Machine-learning estimates

BaAgScTe₃ (Cmcm), Te(Ba), in the growth that favours it most | ML-r2SCAN+rVV10 with HSE06 band edges (remark: further charges may be stable) | ΔH_f (E_F = E_VBM + E_g/2): 1.2 eV
Ti/SiGe(110) stack | ML-r2SCAN with HSE06 band edges (remark: this method failed a lab check) | electron injection barrier: 0.6 eV
Rb₂Sc₂B₂P₄O₁₆(OH)₂ (P1̄) | ML-DFT (r2SCAN) | r2SCAN electronic dielectric constant: 2.6
KTaₓSb₁₋ₓO₃ (x = 0.75)/CaTiO₃ interface (substrate: KNbO₃(001)) | an ML model of a dielectric-dependent hybrid+SOC (remark: this method failed a lab check) | VBO (KTa₀.₇₅Sb₀.₂₅O₃ − CaTiO₃): -0.5 eV
Ta₂Fe₂Ir₂C (C2/m) | ML-DFT (r2SCAN) | plasma frequency: 3.0 eV
amorphous Zn₄₃Si₂₁S₃₆ (at.%) | ML-r2SCAN+rVV10 (remark: a learned potential made the glass) | formation energy: -0.5 eV/atom
YPd₂Si₂ (I4/mmm) | ML-DFT (r2SCAN) | plasma frequency: 5.5 eV
Cs₄Au₆O₅ (P31m) | ML-r2SCAN+rVV10 | m_e*: 1.1 m_e
Gd₂GeAl₂O₈ (010) (P2₁/c) | ML-DFT (r2SCAN) | E_vac − E_VBM: 6.2 eV
CdHfSiO₅ (C2/c), V(Cd), in the growth that favours it most | ML-r2SCAN with HSE06 band edges (remark: further charges may be stable) | ΔH_f (E_F = E_VBM + E_g/2): 1.5 eV
Ba₂YCeO₆ (P2₁/c) | ML-r2SCAN, with HSE06's ε∞ | static dielectric constant κ: 25
La4Rh3Pt (Pmm2) | ML-DFT (r2SCAN) | plasma frequency: 3.9 eV